Estimated by a model fitted to DFT

4H-SiC, substitutional Al impurity at the C site paired with vanadium at an interstitial site by ML-predicted HSE06 => E_bind (positive means attraction) for neutral defects 2.3 eV
cubic Y2O3 [Ia-3], substitutional Cl impurity at the O site paired with a substitutional F impurity at the O site by ML-estimated HSE06 (remark: shallow levels aren't counted) => (-/0) charge transition level above the VBM 5.3 eV
rutile GeO2 [P42/mnm], I on O's site next to interstitial Co by ML-estimated HSE06 => E_bind (positive means attraction) for I_O (q = +1) + Co_i (q = +1) + 2 e⁻ -> (I_O-Co_i) (q = 0) -0.06 eV
ZrO2 [P21/c], I migration by the vacancy mechanism, monoclinic, on O's site, paired with a vacancy of O, charge -1 by ML-predicted HSE06 => migration barrier 3.21 eV
monoclinic HfO2 [P21/c], Sc on Hf's site next to interstitial Ni by ML-predicted HSE06 (remark: shallow levels aren't counted) => (0/+) charge transition level below the CBM 3.16 eV
beta-Ga2O3 [C2/m], Mo on Ga's site next to interstitial Li by surrogate HSE06 => E_bind (positive means attraction) for Mo_Ga (q = +3) + Li_i (q = +1) -> (Mo_Ga-Li_i) (q = +4) -1.01 eV
alpha-quartz SiO2 [P3_221], substitutional Mg impurity at the Si site paired with Cu at an interstitial site by ML-HSE06 (remark: shallow levels aren't counted) => (+/2+) charge transition level above the VBM 0.37 eV
alpha-Al2O3, C at an interstitial site paired with F at an interstitial site by ML-estimated HSE06 (remark: shallow levels aren't counted) => (0/+) charge transition level above the VBM 3.28 eV
Si3N4 [P6_3/m], Hf hopping between interstitial positions, β-phase, q=+4 by ML-predicted r2SCAN => migration barrier 0.8 eV
rutile SnO2 [P4_2/mnm], substitutional Na impurity at the Sn site paired with antisite Sn on the O sublattice by ML-HSE06 (remark: shallow levels aren't counted) => (-/+) charge transition level below the CBM 0.58 eV
HfZrO4 [Pc], substitutional Ca impurity at the Hf site paired with a substitutional W impurity at the Hf site, alloy with ordered site occupancy by ML-estimated HSE06 => E_bind (positive means attraction) for E_F = E_v + E_g/2 0.86 eV
antiferrodistortive SrTiO3, antisite O on the Ti sublattice paired with a substitutional W impurity at the Ti site by estimated HSE06 => E_bind (positive means attraction) for neutral defects 0.91 eV